Surrogate-model predictions

At the ML-predicted DFT-HSE06 level, Cd<sub>Hf</sub>-K<sub>i</sub> in baddeleyite-type HfO<sub>2</sub> shows a binding energy of the complex (n-type limit, E<sub>F</sub> = E<sub>c</sub>, energy cost of separating the pair) of 0.73 eV.